Estimates for ideal, clean interfaces

orthorhombic Sb₂S₃ (100)/monoclinic SrNb₂O₆ (010); ML-estimated r2SCAN+rVV10; work of separation: 0.6 J/m²
monoclinic Sc₂Si₂O₇ (110)/tetragonal AgInS₂ (101); ML-estimated r2SCAN+rVV10; work of separation: 0.43 J/m²